Machine-learning estimates, not calculations

Task: estimate the surrogate r2SCAN+rVV10 result for P4/mcc NbTe4(110) on Fm-3m LaN(100) (remark: this method failed a lab check: work of separation).
Answer: work of separation W_sep 0.8 J/m^2